## GeSe2 (P2/m), (100) surface
ML-r2SCAN+rVV10 results
γ<sub>surf</sub>: 0.1 J/m^2